Estimated by a model fitted to DFT

Crystal; Functional; Remark; Result
cubic KF (100) covered by trigonal HfS₂ (0001); ML-r2SCAN+rVV10; -; work of separation per unit area 0.2 J m-2
orthorhombic SrCO₃ (001) covered by hexagonal WN (0001); ML-r2SCAN+rVV10; this method failed a lab check: work of separation; work of separation per unit area 0.8 J m-2
orthorhombic CuSe₂ (010) covered by tetragonal NbPd₃ (001); ML-r2SCAN+rVV10; -; work of separation per unit area 3.01 J m-2
Pm-3m YbPd(111) on R3m MoS2(0001); ML-r2SCAN+rVV10; this method failed a lab check: work of separation; work of separation per unit area 1.26 J m-2
P63/mmc VP(10-10) on Pna21 ZnCl2(010); ML-r2SCAN+rVV10; this method failed a lab check: work of separation; work of separation per unit area 0.89 J m-2
P6/mmm CoSn(20-21) on Pm-3m NbRh3(111); ML-r2SCAN+rVV10; -; work of separation per unit area 3.8 J m-2
La₂SiO₅ (100) covered by AgMg (110); ML-r2SCAN+rVV10; this method failed a lab check: a work of adhesion's change between two substrates; interface separation energy 0.98 J m-2
tetragonal Ag₂ZnSnS₄ (103) covered by cubic Cu₃Au (100); ML-r2SCAN+rVV10; this method failed a lab check: work of separation; work of separation per unit area 1.99 J m-2
hexagonal Ni₃N (0001) covered by orthorhombic ZrPtGe (001); ML-r2SCAN+rVV10; -; work of separation per unit area 3.97 J m-2
LaAlO₃ (101̄4) covered by Au (111); ML-r2SCAN+rVV10; this method failed a lab check: a work of adhesion's change between two substrates; interface separation energy 0.78 J m-2
hexagonal BaNiO₃ (101̄0) covered by hexagonal Ru (0001); ML-r2SCAN+rVV10; this method failed a lab check: work of separation; work of separation per unit area 1.41 J m-2
monoclinic XeF₄ (102̄) covered by orthorhombic LaScO₃ (100); ML-r2SCAN+rVV10; -; work of separation per unit area 2.61 J m-2
cubic SrSe (100) covered by cubic LuRh₂ (111); ML-r2SCAN+rVV10; this method failed a lab check: work of separation; work of separation per unit area 1.43 J m-2
TiSi₂ (021) (Cmcm) covered by trigonal Co₂AlSi₂ (0001); ML-r2SCAN+rVV10; -; work of separation per unit area 2.79 J m-2
hexagonal GaN (0001)B covered by SiC (110) (F4̄3m); ML-r2SCAN+rVV10; -; work of separation per unit area 2.59 J m-2
Pm-3m Cu3Au(110) on R-3m Sr3P2O8(01-12); ML-r2SCAN+rVV10; this method failed a lab check: work of separation; work of separation per unit area 0.92 J m-2
P21/c Ca3WO6(001) on R-3m SrCN2(01-12); ML-r2SCAN+rVV10; -; work of separation per unit area 0.89 J m-2
Pm-3m BaNbO3(100) on P4/nmm CaHI(001); ML-r2SCAN+rVV10; this method failed a lab check: work of separation; work of separation per unit area 0.76 J m-2
trigonal Ti₆O (0001) covered by orthorhombic Cu₃Al (100); ML-r2SCAN+rVV10; -; work of separation per unit area 3.97 J m-2
monoclinic Ba₃P₁₄ (010) covered by monoclinic TiS₃ (001); ML-r2SCAN+rVV10; -; work of separation per unit area 0.24 J m-2
orthorhombic BaZnOS (010) covered by cubic VN (100); ML-r2SCAN+rVV10; this method failed a lab check: work of separation; work of separation per unit area 0.52 J m-2
monoclinic Ga₂O₃ (100) covered by cubic YPtSb (100); ML-r2SCAN+rVV10; -; work of separation per unit area 0.71 J m-2
hexagonal InN (112̄0) covered by rhombohedral ScCl₃ (0001); ML-r2SCAN+rVV10; -; work of separation per unit area 0.27 J m-2
cubic Cs (110) covered by hexagonal NiSb (101̄0); ML-r2SCAN+rVV10; -; work of separation per unit area 1.04 J m-2
hexagonal InN (112̄0) covered by cubic Pt (100); ML-r2SCAN+rVV10; this method failed a lab check: work of separation; work of separation per unit area 2.69 J m-2
hexagonal NbN (101̄0) covered by cubic Ir₃Ge₇ (110); ML-r2SCAN+rVV10; -; work of separation per unit area 1.61 J m-2
Pm-3m Fe4N(110) on Cmcm ScGe(001); ML-r2SCAN+rVV10; -; work of separation per unit area 2.88 J m-2
GaSe (0001) (P6₃/mmc) covered by cubic HfN (100); ML-r2SCAN+rVV10; this method failed a lab check: work of separation; work of separation per unit area 1.01 J m-2
SnSe (010) (Cmcm) covered by orthorhombic Na₂PtO₂ (010); ML-r2SCAN+rVV10; -; work of separation per unit area 0.65 J m-2
cubic SmRh (111) covered by hexagonal TaGe₂ (0001); ML-r2SCAN+rVV10; -; work of separation per unit area 3.38 J m-2
orthorhombic Pd₃Te₂ (010) covered by orthorhombic Mo₂C (010); ML-r2SCAN+rVV10; -; work of separation per unit area 3.04 J m-2
HfSi (111) covered by Ru (0001); ML-r2SCAN+rVV10; this method has passed no lab check, and failed one on pairs that react; interface separation energy 4.32 J m-2